Estimated by a model fitted to DFT

estimated HSE06 gives F on O's site next to Nb on Hf's site in HfO2 in Pca21 a binding energy (positive if they attract) (F_O(+1) + Nb_Hf(0) → F_O–Nb_Hf(+1)) of 0.05 eV. surrogate HSE06 gives a nearest-neighbor B_C–Te_C pair in 4H-SiC a binding energy (positive if they attract) (Fermi level at mid-gap) of 1.1 eV.